ML-PBEsol+U predicts that C20H30F6FeP (space group C2/m, monoclinic) has a static dielectric constant of 4.0.